Sc₅Ga₂N₃ (space group R-3m) / ML-DFT (LDA) / shear elastic modulus 98 GPa
Al₃Zn₄InTe₁₀ (space group Cmc2₁) / ML-r2SCAN+rVV10 / shear elastic modulus 20 GPa
Sc7Zn8AgBAs7Se10 (space group P21/c) / ML-DFT (r2SCAN) / shear elastic modulus 32 GPa
YPdZnIn₂ (space group I-4m2) / ML-DFT (r2SCAN) / shear elastic modulus 19 GPa
CdAu₂NO₃ (space group R3m) / ML-DFT (r2SCAN) / shear elastic modulus 15 GPa
C6H18Cl4P2Si (space group P21/c) / ML-r2SCAN+rVV10 / shear elastic modulus 5 GPa
GaCrS₃ (space group P6₃22) / ML-DFT (r2SCAN) / shear elastic modulus 34 GPa
Zn₂GaTi₂SbO₁₀ (space group Pbcm) / ML-DFT (r2SCAN) / shear elastic modulus 65 GPa